Ba2WO5 (space group Cmc21) / ML-DFT-r2SCAN / clamped-ion dielectric permittivity ε(∞) 3.64
YSbSe₄ (space group P1̄) / ML-r2SCAN and r2SCAN+rVV10 / clamped-ion dielectric permittivity ε(∞) 8.5
Sc2InSn2GeF15 (space group Pc) / ML-DFT-HSE06 / clamped-ion dielectric permittivity ε(∞) 2.70
Tl₂GeSe₃ (space group P1̄) / ML-DFT-r2SCAN / r2SCAN high-frequency relative permittivity 8.2
Na₂Hf₃SnRh₂O₁₂ (space group Pmm2) / ML-DFT-HSE06 / clamped-ion dielectric permittivity ε(∞) 4.20
TiV₃GaMoO₁₂ (space group Imm2) / ML-HSE06, on the structure from r2SCAN+U+rVV10 / clamped-ion dielectric permittivity ε(∞) 5.53
Ru11BrClO47 (space group P1) / ML-DFT-HSE06 / clamped-ion dielectric permittivity ε(∞) 3.86
Cu₄Si₅Se₃S₉ (space group Pm) / ML-DFT-r2SCAN / r2SCAN high-frequency relative permittivity 6.26
Ag2ZnAl2S5 (space group Cm) / ML-DFT-r2SCAN / r2SCAN high-frequency relative permittivity 5.33
RbCu3PbBr9 (space group P21212) / ML-r2SCAN+U+rVV10 and HSE06 / clamped-ion dielectric permittivity ε(∞) 4.13
antiperovskite Mg₃PN / ML-DFT-HSE06 / clamped-ion dielectric permittivity ε(∞) 7.73
Li₆MnO₄ (space group Pnma) / ML-r2SCAN+U and HSE06 / clamped-ion dielectric permittivity ε(∞) 2.98
Rb2Se (space group Fm-3m) / ML-r2SCAN and r2SCAN+rVV10 / clamped-ion dielectric permittivity ε(∞) 3.12
Li₂MnSnO₄ (space group Pc) / ML-r2SCAN and HSE06 / clamped-ion dielectric permittivity ε(∞) 3.23
Pb5ZrTi4O15 (space group Cmm2) / ML-DFT-HSE06 / clamped-ion dielectric permittivity ε(∞) 5.57
Cs₂Zn₃V₂O₈(OH)₂ (space group C2/m) / ML-DFT-HSE06 / clamped-ion dielectric permittivity ε(∞) 2.95
Sr₆Nb₂O₁₁ (space group P1) / ML-DFT-r2SCAN / clamped-ion dielectric permittivity ε(∞) 3.73
CaNaScF₆ (space group P4₂nm) / ML-DFT-HSE06 / clamped-ion dielectric permittivity ε(∞) 1.95
Co₈(PO₄)₄BrF₃ (space group P1) / ML-r2SCAN+U and HSE06 / clamped-ion dielectric permittivity ε(∞) 3.03
LiCo₃Ti₂O₆ (space group C2/m) / ML-r2SCAN+U / clamped-ion dielectric permittivity ε(∞) 7.38
Lu₂SiO₅ (space group C2/c) / ML-DFT-HSE06 / clamped-ion dielectric permittivity ε(∞) 3.15
BaBeSiO₄ (space group Cm) / ML-DFT-r2SCAN / r2SCAN high-frequency relative permittivity 2.89
K₂Zn₂O₃ (space group I2₁3) / ML-DFT-r2SCAN / r2SCAN high-frequency relative permittivity 3.35
CaHPO3·H2O (space group P21/c) / ML-r2SCAN and r2SCAN+rVV10 / clamped-ion dielectric permittivity ε(∞) 2.54
TlCr2RhO8 (space group P-3m1) / ML-DFT-r2SCAN / r2SCAN high-frequency relative permittivity 5.43
Mg20Si20AsN39 (space group P1) / ML-DFT-r2SCAN / r2SCAN high-frequency relative permittivity 4.24
Rb₂VF₆ (space group Cmcm) / ML-DFT-HSE06 / clamped-ion dielectric permittivity ε(∞) 2.19
Nd₂NiZrO₆ (space group Pnma) / ML-DFT-HSE06 / clamped-ion dielectric permittivity ε(∞) 4.39
Rb₃CoF₆ (space group C2/m) / ML-r2SCAN+U and HSE06 / clamped-ion dielectric permittivity ε(∞) 2.14
Na₂BaGeI₃Br₃ (space group P2₁/m) / ML-DFT-r2SCAN / clamped-ion dielectric permittivity ε(∞) 3.90
TaMn₆As₂P₃O₂₁ (space group P1) / ML-DFT-HSE06 / clamped-ion dielectric permittivity ε(∞) 3.21
Sr₅HfVW₃O₁₈ (space group Aea2) / ML-HSE06, on the structure from r2SCAN+U / clamped-ion dielectric permittivity ε(∞) 4.47